Machine-learning estimates, not calculations

According to ML-estimated HSE06, a single Hf atom replacing Si with the Ta_Si substitutional defect as its nearest neighbour in β-Si3N4 [P63/m] (remark: shallow levels aren't counted) has a transition level above valence band (+1/0) of 3.45 eV.

According to surrogate HSE06, a complex of F substituting for S and Al at a site normally held by Mo at nearest-neighbour separation in 2H-MoS2 [P63/mmc] (remark: shallow levels aren't counted) has a (0/-1) level measured from the valence band maximum of 0 eV.

According to estimated HSE06, interstitial Cu immediately neighbouring Ti on the O sublattice in anatase TiO2 (remark: shallow levels aren't counted) has an energy of the +8/+7 transition below the conduction band bottom of 2.52 eV.

At the surrogate HSE06 level, Mo on the Si site next to a missing Si atom in silicon (remark: shallow levels aren't counted) shows a E_C − ε(+1/0) of 0.86 eV.

According to ML-r2SCAN, Se(i) in the 0 charge state in polar orthorhombic HfO2 has a long-range migration barrier of 1.16 eV.

According to ML-estimated HSE06, Re in place of one C atom next to a Fe atom at an interstitial site in 4H-SiC has a fixed-charge binding energy for Re_C(+3) + Fe_i(+1) → Re_C–Fe_i(+4) of -1.02 eV.

According to ML-estimated r2SCAN, Mg_Zr–V_Zr pair in ZrN (rock-salt) has a migration barrier of 3.53 eV.

According to surrogate r2SCAN, the interstitial P atom with charge -1 in ZnSe [F-43m] (zinc-blende) has a kinetic barrier to long-range diffusion of 0.83 eV.

According to ML-HSE06, the Cd_Y-O_i complex in bixbyite Y2O3 (remark: shallow levels aren't counted) has a location of ε(-1/-3) above the valence band edge of 2.42 eV.

According to ML-HSE06, Ti on the Al sublattice adjacent to an interstitial C atom in θ-Al2O3 has a binding energy (positive if they attract) (Ti_Al(0) + C_i(-2) → Ti_Al–C_i(-2)) of 1.09 eV.

According to surrogate r2SCAN, interstitially diffusing Y carrying total charge +3 in SiGe (ordered zinc-blende) has a diffusion barrier of 1.56 eV.

According to ML-predicted HSE06, Ti substituting for Hf paired with a W_Hf substitution in Hf0.5Zr0.5O2 in hafnia's polar orthorhombic form, with Hf and Zr in alternate (001) planes has a binding energy associated with Ti_Hf(-1) + W_Hf(-3) → Ti_Hf–W_Hf(-4) of -0.15 eV.

At the ML-estimated r2SCAN level, the S_Ni-V_Ni pair in fluorite-type NiSi2 shows a migration energy of 2.81 eV.

According to surrogate r2SCAN, Fe on interstitial sites in charge state +3 in GeO2 (rutile) has a diffusion barrier of 0.84 eV.

According to ML-estimated HSE06, the Ca_W-N_Se pair in bulk 2H-WSe2 (remark: shallow levels aren't counted) has a -2/-3 level below the conduction band minimum of 0.24 eV.

At the ML-HSE06 level, As at a site normally held by Zn next to an extra H atom between lattice sites in wurtzite ZnO (remark: shallow levels aren't counted) shows a +4/+2 ionization level above the VBM of 0.71 eV.